trigonal ordered Al7Si14.5Ge7.5As10 [P3m1] by ML-HSE06 with spin-orbit coupling where it matters, over all directions → CBM effective mass 0.4 m0